compound; space group; case; theory; remark; result
PtZnMgS₄; Imma, No. 74; -; ML-DD-r2SCANH with spin-orbit coupling; -; smallest vertical gap relative to the band gap E_g, both from DD-r2SCANH 0.029 eV
Pd₅Ga₄Mn₃Mg₂; P4/mmm, No. 123; -; ML-r2SCAN; -; ε_2^inter(1.5 eV) 19.9
SnCo₂Y; P3̄, No. 147; -; ML-r2SCAN; -; avg. Im ε_inter for λ from 800 to 2500 nm 30.6
V₄MgCu₃O₁₄; P2₁/c, No. 14; -; ML-r2SCAN+U; -; volume magnetization μ_0M 0.040 T
Sn₂IrCuNb₂; Pm, No. 6; -; ML-r2SCAN + SOC; -; conduction-band spin-splitting coefficient α 0.0953 eV Å
Na6Li4Fe5Bi5O20; P2/m; -; ML-r2SCAN+U shifted to the HSE06 gap; -; direct absorption onset at α = 10 μm⁻¹ 3.61 eV
Pb4Zr3TiO12; P1; Pb on Zr's site, in the growth that favours it most; ML-r2SCAN with HSE06 band edges; further charges may be stable; E_f(q = -1, E_F = E_VBM) 3.44 eV
Ca2Mg3Au4; P21/c; -; ML-r2SCAN; -; calculated density 8.16 g/cm^3
Pt (001) coating on rock salt-structured TaN (110); -; -; ML-r2SCAN+rVV10; this method failed a lab check; adhesion energy W_ad (capped at twice the metal's surface energy) 4.73 J/m2
Si₃ZrO₈; I4̄2m, No. 121; vanadium incorporated on the Zr sublattice; ML-r2SCAN with HSE06 band edges; further charges may be stable; (0/−) level's depth below the conduction band minimum 3.47 eV
RbMg2AlBi2O5; I4/m; -; ML-r2SCAN; -; reflectance at 550 nm 29.0 %
MgSi₇Ni₂Ir₈Rh₁₄; Fm3̄m, No. 225; -; ML-r2SCAN; -; λ at the reflectance dip 529 nm